amorphous Bi76Co24 oxynitride with 7% N | ML-r2SCAN+rVV10 (remark: a learned potential made the glass) | density 7.97 g/cm³